Fr2Si4O9 in P63/m was studied in ML-HSE06, where its predicted bandgap equals 6.22 eV.
In2CdSe2 in R-3m was studied in ML-HSE06, where its predicted bandgap equals 0.00 eV.
Rb2Na3Ti2Ag3S8 in P-1 was studied in ML-HSE06, where its predicted bandgap equals 2.74 eV.
GeTeSe in P-4 was studied in ML-HSE06, where its predicted bandgap equals 1.33 eV.
Within ML-HSE06, FeVB2O6 in P2/c is found to have a predicted bandgap of 2.27 eV.
Within ML-GW (G0W0@r²SCAN), NiTcMn3F15 in Pc is found to have a predicted bandgap of 2.39 eV.
Sr3Zn2Cu2I12 in P-1 was studied in ML-HSE06, where its predicted bandgap equals 3.42 eV.
UCu2Cs2Se4 in C2/m was studied in ML-HSE06, where its predicted bandgap equals 1.70 eV.
Au6Ga6V2YSr in R-3m was studied in ML-HSE06, where its predicted bandgap equals 0.00 eV.
KH4F5 in I41/a was studied in ML-HSE06, where its predicted bandgap equals 10.05 eV.
Na2ZnPSe5H in P21/c was studied in ML-HSE06, where its predicted bandgap equals 2.82 eV.
Y2CaTe4 in C2/m was studied in ML-HSE06+D3, where its predicted bandgap equals 1.49 eV.
Cu3WAs4 in Cmc21 was studied in ML-HSE06, where its predicted bandgap equals 0.00 eV.
Sc2Si2O7 (scandium disilicate) in P2/m was studied in ML-HSE06, where its predicted bandgap equals 6.35 eV.
Ga3Hg2Mg2Li3S10 in P21 was studied in ML-DD-r²SCANH, where its predicted bandgap equals 3.82 eV.
Within ML-HSE06, GeICl in R3m is found to have a predicted bandgap of 2.80 eV.